Estimates, from a fitted model

Columns: ML-estimated band-gap energy [electron volts]; ML-estimated highest phonon frequency [cm⁻¹]
Sn$_{0.65}$Al$_{0.35}$O$_{2}$ is 4.28 820
K$_{3}$Ta$_{2}$SbSe$_{11}$ is 1.55 300
Cs$_{2}$KLuCl$_{6}$ is 7.14 280
BaAg2SiTe2.4Se0.6O is 1.54 690
Cr$_{6}$In$_{32}$S$_{21}$ is 0.82 310
La$_{2}$HfO$_{5}$ is 5.08 700
BaRh1.95Ir0.05As4O14 is 2.17 930
Al$_{0.9}$Fe$_{0.1}$F$_{3}$ is 5.66 710
NdAsH5RuO7 is 2.24 2500
Rb$_{5}$Na$_{6}$(BiO$_{2}$)$_{11}$ is 2.59 590
Mn3Ga2S2O12 is 4.76 1200
Cs2KAuCl6 is 1.94 330
Ba$_{3}$AlN$_{3}$ is 1.28 700
Li2.75Ag0.25SbS3 is 2.33 430
In$_{0.8}$Ga$_{0.2}$As$_{0.6}$P$_{0.4}$ is 0.99 340
BaPrCoO$_{4}$ is 1.57 640
trigonal Cd$_{0.1}$Mg$_{0.9}$I$_{2}$ (P$\bar{3}$m1) is 4.45 270
K$_{0.1}$Cs$_{1.9}$VAgS$_{4}$ is 1.79 490
Ge$_{0.32}$Te$_{0.2}$Pb$_{0.68}$Se$_{0.8}$ is 0.48 160
NiY$_{2}$S$_{4}$ is 1.30 380
Na$_{0.9}$Li$_{0.1}$CrGe$_{2}$O$_{6}$ is 3.13 900
TlBi$_{3}$Se$_{5}$ is 0.36 170
Pt$_{3}$SbS$_{4}$F is 1.39 450
Sr$_{2}$AlAgSe$_{4}$ is 2.31 350
Hg$_{3}$AsSe$_{4}$Cl is 2.15 300
Na2SnSe3 is 2.27 250
ZnS$_{0.69}$Te$_{0.31}$ is 2.79 310
MnGd2O4 is 3.68 630
Fe$_{4}$O$_{9}$Tb$_{2}$ is 1.79 730
Rb2PdSi2 is 1.54 660
NaRb$_{6}$Pt$_{3}$ClBr$_{18}$ is 1.71 270
Li$_{2}$Cd$_{3}$(TeO$_{3}$)$_{4}$ is 4.01 760